Nb$_{3}$V$_{3}$CdO$_{14}$ [R3m, #160] was studied in ML-r²SCAN, where its estimated smallest direct gap equals 0.52 eV. Within ML-HSE06, Bi4Ni3S9 [C2/m] is found to have an estimated smallest direct gap of 1.53 eV. Within ML-HSE06, CePoCl [Pmmn, #59] is found to have an estimated smallest direct gap of 2.18 eV. FeSi$_{2}$O$_{4}$ [Imma, #74] was studied in ML-HSE06, where its estimated smallest direct gap equals 2.66 eV. aluminum fluoride oxide [P4$_{2}$/mmc, #131] was studied in ML-r²SCAN, where its estimated smallest direct gap equals 6.28 eV. Within ML-r²SCANh, HgBe$_{4}$Te$_{5}$ [I$\bar{4}$, #82] is found to have an estimated smallest direct gap of 2.95 eV. Within ML-HSE06, CsBa2SrCu4O7 [P2/c] is found to have an estimated smallest direct gap of 2.11 eV. Within ML-r²SCAN, Ca$_{2}$CoRuW$_{3}$O$_{15}$ [P$\bar{1}$, #2] is found to have an estimated smallest direct gap of 1.00 eV. Within ML-r²SCAN+U, Ba$_{7}$Zn$_{2}$Cr$_{2}$Fe$_{2}$O$_{17}$ [P3m1, #156] is found to have an estimated smallest direct gap of 0.65 eV. Within ML-r²SCAN, Ra$_{2}$LuO$_{3}$(O$_{2}$) [Cm, #8] is found to have an estimated smallest direct gap of 0.51 eV. ErTiAsO$_{5}$ [P$\bar{1}$, #2] was studied in ML-HSE06 (remark: 4f levels left out), where its estimated smallest direct gap equals 3.99 eV. Within ML-HSE06, Ag3VTe4 [P-43m] is found to have an estimated smallest direct gap of 1.40 eV. TlMoO$_{4}$F [P2$_{1}$/c, #14] was studied in ML-GW (G₀W₀@r²SCAN), where its estimated smallest direct gap equals 5.09 eV. Within ML-r²SCAN, TlEu$_{2}$LaSnSe$_{4}$S [R3m, #160] is found to have an estimated smallest direct gap of 0.30 eV. Within ML-HSE06, Na$_{2}$Be$_{6}$ZnHgF$_{18}$ [P1, #1] is found to have an estimated smallest direct gap of 6.11 eV. IrAs$_{2}$O$_{6}$F [P2$_{1}$/m, #11] was studied in ML-r²SCAN+rVV10, where its estimated smallest direct gap equals 0.98 eV. Within ML-HSE06, SrLaZnTaO6 [P21] is found to have an estimated smallest direct gap of 5.63 eV. Mg$_{3}$Se$_{2}$Te [Immm, #71] was studied in ML-r²SCAN, where its estimated smallest direct gap equals 1.84 eV. CsBa$_{2}$Cr$_{2}$F$_{11}$ [I4/mmm, #139] was studied in ML-HSE06, where its estimated smallest direct gap equals 5.83 eV. Within ML-HSE06, RbNbBr$_{6}$ [R$\bar{3}$, #148] is found to have an estimated smallest direct gap of 2.32 eV. Within ML-HSE06, CaRu2O6 [P63/mcm] is found to have an estimated smallest direct gap of 2.46 eV. C$_{12}$H$_{10}$CuN$_{8}$ [P$\bar{1}$, #2] was studied in ML-HSE06, where its estimated smallest direct gap equals 3.40 eV. TlZn2AlO5 [Ima2] was studied in ML-HSE06, where its estimated smallest direct gap equals 1.96 eV. Within ML-r²SCAN, Sc2MgO4 [P42/ncm] is found to have an estimated smallest direct gap of 4.27 eV. Within ML-r²SCAN, LiScNpS$_{4}$ [Imma, #74] is found to have an estimated smallest direct gap of 1.34 eV. SbHS$_{2}$ [Pna2$_{1}$, #33] was studied in ML-r²SCAN+rVV10, where its estimated smallest direct gap equals 2.40 eV. Within ML-r²SCAN+rVV10, C2H8F4O4Mo2 [P-1] is found to have an estimated smallest direct gap of 2.42 eV. Cs$_{3}$Rb$_{2}$AmO$_{6}$ [C2/m, #12] was studied in ML-HSE06, where its estimated smallest direct gap equals 2.80 eV. K$_{4}$Au$_{2}$Te [I4/mmm, #139] was studied in ML-HSE06, where its estimated smallest direct gap equals 2.06 eV. Rb$_{2}$Ge$_{3}$SiP$_{4}$ [C222, #21] was studied in ML-HSE06, where its estimated smallest direct gap equals 1.86 eV. Within ML-r²SCAN+U, HfTi2O5 [Cmc21] is found to have an estimated smallest direct gap of 1.40 eV. PbGe$_{3}$O$_{8}$ [P$\bar{3}$m1, #164] was studied in ML-HSE06, where its estimated smallest direct gap equals 2.40 eV.